Cs₂HgGe [Cmcm], (310) surface plane by ML-DFT (r2SCAN) => surface energy γ 0.20 J m-2
Ge₂As₂Te₅ [P3̄m1], Se_As center by ML-r2SCAN with HSE06 band edges (remark: further charges may be stable) => (+/0) donor level above the valence band 0.28 eV
glassy As-P-Te (37 at.% P and 6 at.% Te, balance As) by ML-r2SCAN+rVV10 (remark: a learned potential made the glass) => density (d) 4.21 g cm⁻³
iridium oxide (110)/1L-PtS₂ contact by ML-r2SCAN+rVV10 with HSE06 band edges (remark: this method failed a lab check) => Schottky barrier Φ_n 1.45 eV
film of hexagonal molybdenum diselenide (0001) on cubic barium magnesium tungstate (110) by ML-r2SCAN+rVV10 with HSE06 band edges => VBO (MoSe₂ − Ba₂MgWO₆) 1.88 eV
CuAu(101)/α-silicon nitride-structured silicon nitride (0001) by ML-r2SCAN+rVV10 (remark: this method failed a lab check) => work of separation 1.46 J m-2
HfSn on AlGaSb2(110) by ML-r2SCAN with HSE06 band edges (remark: this method failed a lab check) => Schottky barrier Φ_n 0.33 eV
GaBi₄Sb₄As₄Se [Pmma] by ML-r2SCAN+D4 => enthalpy of formation -0.06 eV atom⁻¹
Cu₃Ga₂InO₆ [P6₃/mcm] by ML-r2SCAN+U => enthalpy of formation -1.52 eV atom⁻¹
MgIn₂Cu₄Cl [Cm] by ML-DFT (r2SCAN) => shear modulus μ 24.1 GPa
glassy Te-S-Si (23 at.% S and 15 at.% Si, balance Te) by ML-r2SCAN with HSE06's shift (remark: a learned potential made the glass; this method failed a lab check) => estimated E_g (Tauc) 0.70 eV
Pt₃Sn(111)/sodium chloride (001) by ML-r2SCAN+rVV10 with HSE06 band edges => Schottky barrier Φ_n 3.58 eV